Estimates, from a fitted model

# ML-estimated C11 [GPa]; ML-estimated highest phonon frequency [cm^-1]; ML-estimated formation enthalpy [eV atom⁻¹]; ML-estimated melting temperature [K]
B0.2O0.8: 32.7 1700 -0.90 338
Al16Co7Tb6: 179 380 -0.55 1472
CdO16V6: 150 1000 -2.27 1103
Ge3In4O12: 221 890 -1.95 1804
Nb9AsO25 [I4/m]: 279 980 -2.72 1701
BaO4Pd3: 222 580 -1.26 1674
AlI2Cl5: 14.6 510 -0.97 360
Pd0.67Zr0.33: 186 190 -0.77 1818
RuTiW: 405 310 -0.39 2359
O7Pr2Ti2: 300 770 -3.62 1980
BaF6Pt: 62 610 -2.61 912
CCa: 102 1200 -0.22 1629
Ni0.08Co0.92: 271 280 -0.01 1645
Be2Cl2O21Sb3Sm3: 145 1100 -2.05 1317
RuSn: 246 240 -0.19 1770
Br4NiRb2: 25.5 250 -1.44 797
Au2Fe3Si: 206 320 -0.05 1304
CaF3K: 111 380 -3.74 1409
Gd3O6Tb: 214 600 -3.80 2518
Co4GaLu: 196 310 -0.33 1564
Mo0.8Tc0.2: 441 260 0.00 2464
P2Y [I4_1/amd]: 145 420 -1.17 1709